# A fitted model's guesses for known or invented materials (not calculations)

1. BaCd2Te2S (space group P-1, No. 2): ML-DFT-HSE06 predicted band gap 2.24 eV